Predictions of a model fitted to DFT for real and hypothetical materials:

Within ML-r²SCAN+rVV10, magnesium hafnium sulfide (Mg2HfS4) (space group Pbam) is found to have an elastic modulus c13 of 42 GPa.
Mg3CuAg2Rh3F18 (space group P4_2nm) was studied in ML-r2SCAN, where its elastic modulus c13 equals 70 GPa.
Cs6SeCl4 (space group P4/mnc) was studied in ML-r²SCAN+rVV10, where its elastic modulus c13 equals 9 GPa.
Within ML-r2SCAN, Ga2FeCo8NiSn2Ir2 (space group R-3m) is found to have an elastic modulus c13 of 106 GPa.
Mg6Zr2Se9S (space group F-43m) was studied in ML-r²SCAN+rVV10, where its elastic modulus c13 equals 46 GPa.
Within ML-r2SCAN, SrMgIn3 (space group P-1) is found to have an elastic modulus c13 of 22 GPa.
Cr6NiZnN2 (space group P4/mmm) was studied in ML-r2SCAN, where its elastic modulus c13 equals 74 GPa.
HgH4WO6 (space group Pna2_1) was studied in ML-r²SCAN+rVV10, where its elastic modulus c13 equals 27 GPa.
Within ML-r2SCAN, MnOCl (space group P21/m) is found to have an elastic modulus c13 of 18 GPa.
Within ML-r2SCAN, silver gold sulfide (Ag3AuS2) (space group P1) is found to have an elastic modulus c13 of 42 GPa.
Within ML-r²SCAN+rVV10, europium aluminum bromide (EuAl2Br8) (space group P2/c) is found to have an elastic modulus c13 of 8 GPa.
Ce3Al4Si2IrPd8 (space group P-4) was studied in ML-r2SCAN, where its elastic modulus c13 equals 108 GPa.
Within ML-r2SCAN, Sr2CoZnO (space group Imm2) is found to have an elastic modulus c13 of 36 GPa.
Sc15Te9P4S2 (space group Pnma) was studied in ML-r2SCAN, where its elastic modulus c13 equals 47 GPa.
Within ML-r2SCAN, Au4Ir3Zn (space group I4/mmm) is found to have an elastic modulus c13 of 181 GPa.
Within ML-r2SCAN, LaTaO3(TeO3) (space group P-1) is found to have an elastic modulus c13 of 63 GPa.
Within ML-r2SCAN, zirconium platinum silicide (ZrPt2Si3) (space group Pmc2_1) is found to have an elastic modulus c13 of 120 GPa.
intermetallic Ta4CoIrPt2 (space group Immm) was studied in ML-r2SCAN, where its elastic modulus c13 equals 189 GPa.
intermetallic Y2CoPt3Ni4 (space group P-3m1) was studied in ML-r2SCAN, where its elastic modulus c13 equals 112 GPa.
Within ML-r²SCAN+U, ZnPO3 (space group Cmcm) is found to have an elastic modulus c13 of 56 GPa.
bismuth chromium sulfide (Bi2CrS4) (space group Pca2_1) was studied in ML-r2SCAN, where its elastic modulus c13 equals 25 GPa.
Within ML-r2SCAN, intermetallic HfV2In4 (space group I4/mmm) is found to have an elastic modulus c13 of 49 GPa.
Ru2W6Se4S9O3 (space group F-43m) was studied in ML-r²SCAN+rVV10 and r²SCAN, where its elastic modulus c13 equals 29 GPa.
ytterbium manganese platinum silicide (Yb2MnPt3Si4) (space group P-4m2) was studied in ML-r2SCAN, where its elastic modulus c13 equals 110 GPa.
Ge2SnS4 (space group C2/m) was studied in ML-r²SCAN+rVV10, where its elastic modulus c13 equals 16 GPa.
Within ML-r2SCAN, Y2VPdAs6 (space group R-3m) is found to have an elastic modulus c13 of 61 GPa.
hafnium zirconium carbide (HfZr2C3) (space group Immm) was studied in ML-r2SCAN, where its elastic modulus c13 equals 122 GPa.
Within ML-r2SCAN, intermetallic Fe12Mo5Ru5Au2 (space group P-31c) is found to have an elastic modulus c13 of 140 GPa.
indium iridium boride (InIrB) (space group P6_222) was studied in ML-r2SCAN, where its elastic modulus c13 equals 125 GPa.
intermetallic La2Ag4Al5 (space group Fmmm) was studied in ML-r2SCAN, where its elastic modulus c13 equals 52 GPa.
Ba8Sr3Zn12Ga3Ag9 (space group I-4m2) was studied in ML-r2SCAN, where its elastic modulus c13 equals 27 GPa.
Within ML-r²SCAN+rVV10, Sr3S2Zn2Sb4 (space group Immm) is found to have an elastic modulus c13 of 27 GPa.